# Predictions of a model fitted to DFT for possibly hypothetical materials

Compound & Symmetry & System & Theory & Result \\
\hline
Rh2Ge & Pbam & - & ML-GGA-PBEsol & room-temperature resistivity 64 μΩ cm \\
Ta$_{4}$Nb$_{6}$Re$_{5}$Ni$_{5}$ & Pm & - & ML-r²SCAN & plasma frequency ω$_{p}$ 2.51 eV \\
Pt31HfS32 & Imm2 & - & ML-r²SCAN & modulus of elasticity in shear 34.2 GPa \\
RbThS$_{2}$F & P2$_{1}$/m & migration of the F interstitial, ion charge: -1, path: the easiest & ML-r2SCAN+rVV10 on a learned potential's paths & activation barrier for hopping 0.56 eV \\